Surrogate-model predictions

| Crystal | Functional | Remark | Interface separation energy [J m-2] |
|---|---|---|---|
| TaN (112̄0) (P6̄m2) on top of cubic V₃Sb (110) | estimated r2SCAN+rVV10 | - | 5.3 |
| orthorhombic Ba₂ZnAs₂ (010) on top of monoclinic MgWO₄ (010) | estimated r2SCAN+rVV10 | - | 0.89 |
| body-centered cubic Li (110) on top of antifluorite Rh₂P (100) | estimated r2SCAN+rVV10 | - | 3.08 |
| A-Nd₂O₃ (011̄1) on top of t-ZrO₂ (100) | estimated r2SCAN+rVV10 | - | 1.74 |
| L12 Ni₃Si (110) on top of SiO₂ (101) (P4₁2₁2) | estimated r2SCAN+rVV10 | this method failed a lab check: work of separation | 2.5 |
| δ-TaNi₃ (010) on top of hexagonal Mg (101̄0) | estimated r2SCAN+rVV10 | - | 3.37 |
| R-3m Ba3V2O8(01-12) on P-43m Cu3NbSe4(110) | estimated r2SCAN+rVV10 | - | 0.9 |
| NaCl-type InTe (100) on top of cubic ErSb (100) | estimated r2SCAN+rVV10 | - | 0.99 |
| C49 ZrSi₂ (010) on top of cubic CaSe (100) | estimated r2SCAN+rVV10 | this method failed a lab check: work of separation | 0.94 |
| I-42m Cu2CdGeSe4(001) on I4/mmm KrF2(112) | estimated r2SCAN+rVV10 | - | 0.56 |
| tetragonal FeNi (100) on top of 3R-CuCrO₂ (11̄02) | estimated r2SCAN+rVV10 | this method failed a lab check: work of separation | 1.58 |
| tetragonal TaMoN (001) on top of tetragonal SnO₂ (100) | estimated r2SCAN+rVV10 | this method failed a lab check: work of separation | 2.17 |